Estimates, from a fitted model

For each compound: ML-estimated volume per atom [Å³ per atom]; ML-estimated melting point [K]; ML-estimated Debye θ [K]
Sr₂Co₃Sb₂S₂ | 20, 1427, 256
cubic Na₁₀YbGe₁₂ (space group No. 217) | 25, 802, 223
CsTa₃Te₄Cl₂ | 29, 1456, 148
monoclinic MnCu₂H₇NCl₂O₂ (space group No. 15) | 11.6, 622, 301
LuGeSn | 22, 1372, 252
KTmZnSe₃ | 27, 1417, 200
cubic NdFe₃.₆Ru₀.₄P₁₂ (space group No. 204) | 14.1, 1566, 646
BaMgTl₃F₇ | 17.6, 894, 216